Neural-network predictions for materials that may not exist (not simulated directly)

Q: What does ML-HSE06 + spin-orbit coupling give for the In0.375Ga0.625P/Si0.875Sn0.125 heterojunction grown on Ge(110) (remark: this method failed a lab check)?
A: The CBO (Si0.875Sn0.125 relative to In0.375Ga0.625P) is -0.48 eV.

Task: estimate the ML-HSE06 + spin-orbit coupling result for the In0.0625Ga0.9375As/Cd0.25Mg0.75S heterojunction grown on GaAs(001) (remark: this method failed a lab check).
Answer: CBO (Cd0.25Mg0.75S relative to In0.0625Ga0.9375As) 0.27 eV

Q: What does ML-HSE06 + spin-orbit coupling give for the Si0.78125Ge0.21875/Ge0.96875Sn0.03125 heterojunction grown on Si(110) (remark: this method failed a lab check)?
A: The CBO (Ge0.96875Sn0.03125 relative to Si0.78125Ge0.21875) is 0.01 eV.

Q: What does ML-HSE06 + spin-orbit coupling give for the MgS0.1875Te0.8125/MgTe heterojunction grown on CdTe(001) (remark: this method failed a lab check)?
A: The CBO (MgTe relative to MgS0.1875Te0.8125) is 0.26 eV.

Q: What does ML-HSE06 + spin-orbit coupling give for the Si/Si0.71875Ge0.15625Sn0.125 heterojunction grown on Si0.8125Ge0.1875(110) (remark: this method failed a lab check)?
A: The CBO (Si0.71875Ge0.15625Sn0.125 relative to Si) is -0.09 eV.

Task: estimate the ML-HSE06 + spin-orbit coupling result for the In0.25Al0.6875Ga0.0625N/GaN heterojunction grown on Al0.1875Ga0.8125N(10−10) (remark: this method failed a lab check).
Answer: CBO (GaN relative to In0.25Al0.6875Ga0.0625N) 0.01 eV

Task: estimate the ML-HSE06 + spin-orbit coupling result for In0.4375Ga0.5625As0.75P0.25/In0.3125Ga0.6875As on Ge(110) (remark: this method failed a lab check).
Answer: CBO (In0.3125Ga0.6875As relative to In0.4375Ga0.5625As0.75P0.25) -0.10 eV

Q: What does ML-HSE06 + spin-orbit coupling give for the AlAs/Si0.875Ge0.125 heterojunction grown on GaAs(001) (remark: this method failed a lab check)?
A: The CBO (Si0.875Ge0.125 relative to AlAs) is -0.54 eV.

Q: What does ML-HSE06 + spin-orbit coupling give for the AlAs0.4375Sb0.5625/InAs0.25P0.75 heterojunction grown on GaSb(001) (remark: this method failed a lab check)?
A: The CBO (InAs0.25P0.75 relative to AlAs0.4375Sb0.5625) is -0.77 eV.

Q: What does ML-HSE06 + spin-orbit coupling give for the Al0.125Ga0.875P/InAs0.375P0.625 heterojunction grown on GaAs0.3125P0.6875(001) (remark: this method failed a lab check)?
A: The CBO (InAs0.375P0.625 relative to Al0.125Ga0.875P) is -0.52 eV.

Q: What does ML-HSE06 + spin-orbit coupling give for the GaAs0.625P0.375/Si0.5Ge0.375Sn0.125 heterojunction grown on Si(001) (remark: this method failed a lab check)?
A: The CBO (Si0.5Ge0.375Sn0.125 relative to GaAs0.625P0.375) is -0.36 eV.

Q: What does ML-HSE06 + spin-orbit coupling give for the In0.1875Al0.3125Ga0.5As/In0.6875Ga0.3125P heterojunction grown on InP(001) (remark: this method failed a lab check)?
A: The CBO (In0.6875Ga0.3125P relative to In0.1875Al0.3125Ga0.5As) is -0.06 eV.